Estimated by a model fitted to DFT

Compound & Theory & Remark & Work of separation [J/m²] \\
\hline
La(111) (Fm-3m)/Ti$_{3}$SiC$_{2}$(10-12) (P6$_{3}$/mmc) interface & surrogate r2SCAN+rVV10 & - & 2.75 \\
Fd-3m LiZn(100) on P-3m1 MgI2(0001) & surrogate r2SCAN+rVV10 & this method failed a lab check: work of separation & 0.21 \\
VB$_{2}$(10-12) (P6/mmm)/AgGaS$_{2}$(101) (I-42d) interface & surrogate r2SCAN+rVV10 & this method failed a lab check: work of separation & 2.38 \\
R-3m PtCoO2(0001) on P63mc Ru7B3(10-10) & surrogate r2SCAN+rVV10 & - & 5.39 \\
KZnF$_{3}$(100) (Pm-3m)/RbCaF$_{3}$(100) (Pm-3m) interface & surrogate r2SCAN+rVV10 & - & 0.85 \\
film of Hf(0001) on SiC(11−20) (4H structure) & surrogate r2SCAN+rVV10 & this method failed its lab check & 4.31 \\
Ti$_{2}$GaC(0001) (P6$_{3}$/mmc)/Li$_{2}$Te(111) (Fm-3m) interface & surrogate r2SCAN+rVV10 & this method failed a lab check: work of separation & 1.29 \\
ZrIr$_{3}$(100) (Pm-3m)/ZnIn$_{2}$Se$_{4}$(100) (I-4) interface & surrogate r2SCAN+rVV10 & this method failed a lab check: work of separation & 2.7 \\
TiB(001) (Pnma)/Cr$_{3}$C$_{2}$(001) (Pnma) interface & surrogate r2SCAN+rVV10 & - & 5.01 \\
HfSi(210) (Pnma)/NiSi(001) (Pnma) interface & surrogate r2SCAN+rVV10 & - & 3.27 \\
Ti$_{4}$O$_{5}$(001) (I4/m)/Li$_{2}$AgSb(100) (F-43m) interface & surrogate r2SCAN+rVV10 & this method failed a lab check: work of separation & 1.32 \\
Nb(110) (Im-3m)/TlBiS$_{2}$(10-14) (R-3m) interface & surrogate r2SCAN+rVV10 & this method failed a lab check: work of separation & 3.11 \\